Rough figures, taken from calculations and perturbed at random

approximate HSE06 predicts that the Hf_Al-V_Al pair in α-Al2O3 has a ε(0/-1) above the valence band maximum of 1.95 eV.

approximate HSE06 gives Mg in place of one Al atom beside substitutional C on the N sublattice in wurtzite AlN (remark: C_N–Mg_Al(+5) can rearrange into a lower defect; C_N–Mg_Al(+5) may not be converged; C_N–Mg_Al(+4) can rearrange into a lower defect; C_N–Mg_Al(+4) may not be converged) a +5/+4 ionization level above the VBM of -0.19 eV.

approximate HSE06 gives a V_Ge vacancy paired with a H_i interstitial in rutile GeO2 (remark: v_Ge–H_i can rearrange into a lower defect) a position of the -2/-3 level above the VBM of 1.41 eV.

approximate HSE06 predicts that Sr on Zr's site next to Ta on Zr's site in monoclinic ZrO2 has a pair binding energy at total charge -1 of 0.53 eV.

approximate HSE06 predicts that the 1NN complex of a single F interstitial with H at an interstitial site in wurtzite GaN (space group P63mc) (remark: F_i–H_i(+2) can rearrange into a lower defect; F_i–H_i can rearrange into a lower defect; F_i can rearrange into a lower defect) has a complex binding energy, F_i(+1) + H_i(+1) → F_i–H_i(+2) of -0.17 eV.

approximate HSE06 predicts that a complex of F substituting for O and substitutional Si on the La site at nearest-neighbour separation in hexagonal La2O3 (space group P-3m1) has an energy lowering upon pairing, F_O(+1) + Si_La(+1) → F_O–Si_La(+2) of -0.06 eV.

approximate HSE06 gives the first-neighbour pair formed by Sc substituting for Mg and Ga occupying one Mg site in MgO (space group Fm-3m) a binding energy (positive if they attract) (Ga_Mg(-1) + Sc_Mg(0) → Ga_Mg–Sc_Mg(-1)) of 0.22 eV.

approximate HSE06 gives Ti occupying one Hf site directly beside the Y_Hf substitutional defect in HfSiO4 (space group I41/amd) a transition level below conduction band (+1/0) of 6.56 eV.

approximate HSE06 predicts that Y substituting for Hf and Ti substituting for Hf side by side in HfO2 (space group Pca21) has a binding energy (positive if they attract) (Fermi level at the conduction band's bottom) of -0.37 eV.

approximate HSE06 gives the interstitial P atom with charge -1 in LaAlO3 (space group R-3c) (rhombohedral) (remark: r2SCAN's barrier changed by -0.32 eV from the smaller supercell to the larger, so it may not be converged in the cell's size) a migration barrier (in all three dimensions) of 1.35 eV.

approximate HSE06 gives a single As atom replacing Si in the first coordination shell of a single F atom replacing O in low quartz (SiO2) a 0/-2 transition level relative to the CBM (downward) of 0.78 eV.

approximate HSE06 predicts that Zn on Ga's site next to a vacancy of O in crystalline InGaZnO4, with Ga and Zn ordered in rows has a binding energy (attraction positive) for Zn_Ga(-1) + v_O(+2) → Zn_Ga–v_O(+1) of 0.85 eV.

approximate HSE06 gives Sn at a site normally held by In next to one O atom in place of a host P atom in zinc-blende InP a binding energy, neutral complex from neutral partners of 1.31 eV.

approximate HSE06 gives O on the F site paired with a F interstitial in CaF2 (space group Fm-3m) a binding energy of the -1 complex of 0 eV.

approximate HSE06 predicts that B on Si's site next to N on O's site in orthorhombic Si2N2O has a ε(+2/+1) − E_V of 0.36 eV.

approximate r2SCAN gives S_O bound to a nearest-neighbour O vacancy in the 0 charge state in ZrSiO4 (zircon-type) (remark: At the highest saddle the closed shell isn't the lowest electronic state) a migration barrier (in all three dimensions) of 4.07 eV.

approximate HSE06 predicts that interstitial Cl in the -1 charge state in zinc-blende GaP has a rate-limiting migration barrier (in all three dimensions) of 0.88 eV.

approximate HSE06 gives the B_C-Mg_C pair in C (space group Fd-3m) a fixed-charge binding energy for B_C(-1) + Mg_C(-1) → B_C–Mg_C(-2) of -1.09 eV.

approximate r²SCAN gives vacancy-mediated vanadium diffusion on the Ti sublattice in TiSi2 (space group Fddd) (C54) a migration energy (Em) parallel to [0 1 1] of 4.46 eV.

approximate HSE06 predicts that Y on Ti's site next to Y on Ti's site in anatase TiO2 (space group I41/amd) has an association energy for Y_Ti(-1) + Y_Ti(0) → Y_Ti–Y_Ti(-1) of -0.17 eV.

approximate r2SCAN gives Be migration by the interstitial mechanism in Si (space group Fd-3m) (diamond-cubic, charge +2) (remark: The lowest form's or the saddle's largest moves, in the smaller cell and then in HSE06, add up to over 0.8 Å, so HSE06's value is less sure) a migration barrier (in all three dimensions) of 0.06 eV.

approximate HSE06 predicts that one N atom in place of a host O atom as a nearest neighbour of one W atom in place of a host Hf atom in Hf0.5Zr0.5O2 in hafnia's polar orthorhombic form, with Hf and Zr in alternate (001) planes (remark: a level of N_O–W_Hf may be missing) has a complex binding energy, N_O(-1) + W_Hf(+1) → N_O–W_Hf(0) of 0.81 eV.

approximate HSE06 predicts that B on Si's site next to C on Si's site in zinc-blende SiGe (an ordered alloy) (remark: B_Si–C_Si(-1) can rearrange into a lower defect; B_Si(-1) can rearrange into a lower defect; C_Si(0) can rearrange into a lower defect) has a binding energy of the complex formed via B_Si(-1) + C_Si(0) → B_Si–C_Si(-1) of 0.33 eV.

approximate HSE06 gives a H atom at an interstitial site in zinc-blende AlAs (space group F-43m) a ε(+1/-1) − E_V of 0.84 eV.